These calculated values have been blurred a little, so none is exact

Task: estimate the approximate r2SCAN result for interstitial Be [+2] in HfO2 (monoclinic).
Answer: migration barrier (along [0 0 1]) 0.63 eV